Predictions of a model fitted to DFT (not calculations)

ML-r2SCAN meta-GGA run on O21Sr5Tm8Zn4 [#87] finished: Fröhlich polaron coupling constant for holes = 4.3
ML-r2SCAN+rVV10 shifted to the HSE06 gap run on Bi2CdS3Te [#149] finished: linear absorption coefficient (direct transitions, 589 nm) = 10.7 per μm
ML-r2SCAN+U run on Ag2FeMnO4 [#164], T/K = 300 finished: median mean free path Λ of thermal energy carriers = 49 nm
ML-r2SCAN+rVV10 and HSE06 run on C2H12F6N2O6Sb2U2 [P-1] finished: IR intensity of the most intense mode = 2578 km/mol
ML-r2SCAN meta-GGA run on Ag3Sr3V4 [#11] finished: spin polarization ratio at the Fermi energy (absolute value) = 0.7 %
ML-r2SCAN meta-GGA run on Ta5FeW6 [Immm] finished: minimum unscreened ħω_p over polarizations = 4.55 eV
ML-r2SCAN meta-GGA run on Ag4Ca3Sr [#123] finished: cohesive energy Ec including the spin-orbit interaction = 2.73 eV atom⁻¹
ML-r2SCAN meta-GGA run on SrCd3Hf4O12 [Cm] finished: average elastic wave velocity vm = 3.42 km s⁻¹